Within ML-r²SCAN with HSE06 band edges, Cl on the O site in alpha-BaHf(PO₄)₂ (defect formation energy minimized over growth conditions) (remark: further charges may be stable) is found to have a defect formation energy at mid-gap of 1.24 eV. Within ML-r²SCAN with HSE06 band edges, C on the S site in orthorhombic CuGaSeS [I2₁2₁2₁] (defect formation energy minimized over growth conditions) (remark: further charges may be stable) is found to have a defect formation energy at mid-gap of 2.76 eV. Rh on the Zn site in monoclinic ZnV₂O₆ (zinc metavanadate) [C2/m] (defect formation energy minimized over growth conditions) was studied in ML-r²SCAN with HSE06 band edges (remark: further charges may be stable), where its defect formation energy at mid-gap equals 0.17 eV. A K vacancy defect in orthorhombic KCuS [Pnma] (defect formation energy minimized over growth conditions) was studied in ML-r²SCAN+rVV10 with HSE06 band edges (remark: further charges may be stable), where its defect formation energy at mid-gap equals 1.09 eV.